Surrogate-model predictions

With surrogate r2SCAN+rVV10, we obtain for pyrite-type palladium diarsenide (110)/face-centered cubic aluminum (110) a work of separation per unit area of 1.9 J/m^2.
With surrogate r2SCAN+rVV10, we obtain for P63mc GaN(0001)B on P63/mmc MoS2(0001) a work of separation per unit area of 0.5 J/m^2.
With surrogate r2SCAN+rVV10, we obtain for Pm-3m KMgF3(100) on Pm-3m KZnF3(110) a work of separation per unit area of 0.6 J/m^2.
Calculations on tetragonal magnesium fluoride (101)/trigonal SrMg$_{2}$As$_{2}$ (10$\bar{1}$1) with surrogate r2SCAN+rVV10 yield a work of separation per unit area of 0.6 J/m^2.